# Output of a DFT surrogate for real and hypothetical materials (not calculations)

We ran ML-r2SCAN with HSE06 band edges on Be on B's site in Cu2B2SeS3 in C2 (remark: further charges may be stable) and found that its (0/-) thermodynamic transition level above the valence band edge is 0.08 eV.
We ran ML-r2SCAN with HSE06 band edges on a Ni-for-Li substitution in Ga5Cd10Cu4LiS20 in P2, no. 3 (remark: further charges may be stable) and found that its (0/-) thermodynamic transition level above the valence band edge is 2.06 eV.
When H at an interstitial site in Mn2Se9 in P-1, no. 2 is calculated with ML-r2SCAN+rVV10 with HSE06 band edges (remark: further charges may be stable), the (0/-) thermodynamic transition level above the valence band edge is 0.70 eV.
We ran ML-HSE06 on an Al-for-Sn substitution in Sn2TiSe4 in Cmcm, no. 63 (remark: further charges may be stable) and found that its (0/-) thermodynamic transition level above the valence band edge is 0.34 eV.
When a S-for-Cl substitution in NbI2Cl2 in Immm, no. 71 is calculated with ML-r2SCAN+rVV10 with HSE06 band edges (remark: further charges may be stable), the (0/-) thermodynamic transition level above the valence band edge is 1.14 eV.
When a Si-for-vanadium substitution in BVO in I41/a, no. 88 is calculated with ML-r2SCAN with HSE06 band edges (remark: further charges may be stable), the (0/-) thermodynamic transition level above the valence band edge is 0.42 eV.
When a missing O atom in indium tantalate in P2/c, no. 13 is calculated with ML-HSE06 (remark: further charges may be stable), the (0/-) thermodynamic transition level above the valence band edge is 4.74 eV.
When antisite Ba on the S sublattice in Ba3B2S6 in C2/m, no. 12 is calculated with ML-HSE06 (remark: further charges may be stable), the (0/-) thermodynamic transition level above the valence band edge is 2.84 eV.
When a Pr-for-Sn substitution in SnRbPS4 in P21/c, no. 14 is calculated with ML-r2SCAN with HSE06 band edges (remark: further charges may be stable; 4f levels left out), the (0/-) thermodynamic transition level above the valence band edge is 2.13 eV.
We ran ML-DD-RSH-CAM on an As-for-Cr substitution in magnesium chromate in Cmcm, no. 63 (remark: further charges may be stable) and found that its (0/-) thermodynamic transition level above the valence band edge is 2.95 eV.
We ran ML-HSE06 on antisite B on the Mg sublattice in Mg3B2N4 in I-4, no. 82 (remark: further charges may be stable) and found that its (0/-) thermodynamic transition level above the valence band edge is 3.68 eV.
When a missing Pr atom in Pr2NBrCl2 in Ibam, no. 72 is calculated with ML-HSE06 (remark: further charges may be stable; 4f levels left out), the (0/-) thermodynamic transition level above the valence band edge is 1.65 eV.
When a missing Ag atom in GaMg2AgTe4 in I-42m, no. 121 is calculated with ML-HSE06 (remark: further charges may be stable), the (0/-) thermodynamic transition level above the valence band edge is 0.14 eV.
When antisite P on the Al sublattice in BAl3P4 in P-43m, no. 215 is calculated with ML-HSE06 (remark: further charges may be stable), the (0/-) thermodynamic transition level above the valence band edge is 2.01 eV.
When F on Te's site in K4Cu2Te2S in I-42m is calculated with ML-r2SCAN+rVV10 with HSE06 band edges (remark: further charges may be stable), the (0/-) thermodynamic transition level above the valence band edge is 1.59 eV.
When Be on B's site in InBO3 in R-3c is calculated with ML-HSE06 (remark: further charges may be stable), the (0/-) thermodynamic transition level above the valence band edge is 1.08 eV.
When antisite Te on the Cd sublattice in Cd7MgTe8 in F-43m, no. 216 is calculated with ML-r2SCAN+rVV10 with HSE06 band edges (remark: further charges may be stable), the (0/-) thermodynamic transition level above the valence band edge is 1.42 eV.
We ran ML-DD-RSH-CAM on Zr on Y's site in YAl3(BO3)4 in R32 (remark: further charges may be stable) and found that its (0/-) thermodynamic transition level above the valence band edge is 7.95 eV.
When Mg on Y's site in BaYAgSe3 in Cmcm is calculated with ML-DD-RSH-CAM (remark: further charges may be stable), the (0/-) thermodynamic transition level above the valence band edge is 0.12 eV.
When B on Al's site in TlAl(BO3)2 in R-3 is calculated with ML-r2SCAN with HSE06 band edges (remark: further charges may be stable), the (0/-) thermodynamic transition level above the valence band edge is 3.97 eV.
When a Cl-for-S substitution in TbKS2 in R-3m, no. 166 is calculated with ML-r2SCAN+rVV10 with HSE06 band edges (remark: further charges may be stable; 4f levels left out), the (0/-) thermodynamic transition level above the valence band edge is 3.40 eV.
We ran ML-r2SCAN+rVV10 with HSE06 band edges on a F-for-S substitution in FeMnLa3S7 in P63, no. 173 (remark: further charges may be stable) and found that its (0/-) thermodynamic transition level above the valence band edge is 1.96 eV.
When a C-for-N substitution in WMgYLiN4 in I-4, no. 82 is calculated with ML-r2SCAN with HSE06 band edges (remark: further charges may be stable), the (0/-) thermodynamic transition level above the valence band edge is 1.47 eV.
We ran ML-HSE06 on a missing N atom in SrSi6N8 in Imm2, no. 44 (remark: further charges may be stable) and found that its (0/-) thermodynamic transition level above the valence band edge is 3.76 eV.
When H at an interstitial site in Nb3SBr7 in P3m1, no. 156 is calculated with ML-r2SCAN+rVV10 with HSE06 band edges (remark: further charges may be stable), the (0/-) thermodynamic transition level above the valence band edge is 1.32 eV.
When a C-for-O substitution in MgSrB2O5 in P21/c, no. 14 is calculated with ML-DD-RSH-CAM (remark: further charges may be stable), the (0/-) thermodynamic transition level above the valence band edge is 4.86 eV.
We ran ML-r2SCAN with HSE06 band edges on antisite O on the Am sublattice in AmCO3F in P-62m, no. 189 (remark: further charges may be stable) and found that its (0/-) thermodynamic transition level above the valence band edge is 1.55 eV.
We ran ML-DD-RSH-CAM on a Li-for-Sr substitution in WBaSr2O6 in P21/c, no. 14 (remark: further charges may be stable) and found that its (0/-) thermodynamic transition level above the valence band edge is 2.28 eV.
We ran ML-r2SCAN+rVV10 with HSE06 band edges on Pd on Ge's site in Sr3GeO in Pnma (remark: further charges may be stable) and found that its (0/-) thermodynamic transition level above the valence band edge is 0.47 eV.
We ran ML-DD-RSH-CAM on Al on Si's site in AgCuCdSiSe4 in I-4 (remark: further charges may be stable) and found that its (0/-) thermodynamic transition level above the valence band edge is 0.37 eV.
When antisite Si on the Zn sublattice in willemite (zinc silicate) is calculated with ML-r2SCAN with HSE06 band edges (remark: further charges may be stable), the (0/-) thermodynamic transition level above the valence band edge is 4.97 eV.
When a N-for-O substitution in HgNa2O2 in I4/mmm, no. 139 is calculated with ML-HSE06 (remark: further charges may be stable), the (0/-) thermodynamic transition level above the valence band edge is 2.47 eV.